* Ta2Ir5Si in P-62m: ML-r2SCAN meta-GGA width of the photon-energy range with hyperbolic dispersion 0.00 eV
* tetragonal Ag3Sb in No. 139: ML-r²SCAN+rVV10 width of the photon-energy range with hyperbolic dispersion 0.00 eV
* rhombohedral Y2Mg4SnF3 in No. 166: ML-r2SCAN meta-GGA width of the photon-energy range with hyperbolic dispersion 0.41 eV
* Zr5AuZn4 in P4/mmm: ML-r2SCAN meta-GGA width of the photon-energy range with hyperbolic dispersion 0.00 eV